# Values estimated by a neural network for materials that may not exist (not simulated directly)

With ML-r2SCAN, we obtain for In2GaCu2PdAu7 (Cmmm) an ε′(633 nm) of -13.